Surrogate-model predictions

surrogate HSE06 run on polar orthorhombic HfO2, single W atom replacing Hf directly beside substitutional Si on the O site finished: complex binding energy, Si_O(-2) + W_Hf(+1) → Si_O–W_Hf(-1) = 2.18 eV
surrogate HSE06 run on baddeleyite (ZrO2), Ba_Zr-Si_Zr complex finished: neutral binding energy = 1.8 eV
ML-estimated HSE06 run on diamond-cubic Ge (Fd-3m), Bi on Ge's site next to interstitial O finished: association energy for Bi_Ge(+1) + O_i(0) → Bi_Ge–O_i(+1) = 0.01 eV
ML-predicted HSE06 run on h-BN, nearest-neighbor pair of a Li_i interstitial and an O_N substitution finished: complex binding energy for total charge 0 = 2.17 eV
surrogate HSE06 run on α-quartz SiO2, single F interstitial with interstitial K as its nearest neighbour finished: complex binding energy with E_F at the conduction band's bottom = -0.13 eV
surrogate HSE06 run on β-Ga2O3, La_Ga substitutional defect in the first coordination shell of substitutional S on the O site finished: Fermi-level-dependent binding energy at mid-gap = -0.24 eV
ML-estimated HSE06 run on HfSiO4 (I41/amd), Ag on Hf's site next to Nb on Si's site finished: energy lowering upon pairing, Ag_Hf(-2) + Nb_Si(+1) → Ag_Hf–Nb_Si(-1) = 1.14 eV
estimated HSE06 run on bulk 2H-WS2, nearest-neighbor pair of substitutional Sb on the W sublattice and O at a S site finished: binding energy (positive if they attract) (O_S(0) + Sb_W(-1) → O_S–Sb_W(-1)) = 0.2 eV
ML-HSE06 run on bixbyite In2O3 (Ia-3), Ca on In's site next to Y on In's site finished: complex binding energy for total charge +1 = 0.17 eV
surrogate HSE06 run on zinc-blende GaAs (F-43m), extra, interstitial H atom beside a Co interstitial finished: binding energy (positive if they attract) (between neutral defects) = 1.75 eV
ML-estimated HSE06 run on zinc-blende GaP, Na at a Ga site beside substitutional Be on the Ga sublattice finished: pair binding energy at total charge 0 = 0.61 eV
surrogate HSE06 run on wurtzite GaN (P63mc), nearest-neighbor pair of titanium replacing a gallium atom and silicon replacing a gallium atom finished: E_B (neutral) = 0.08 eV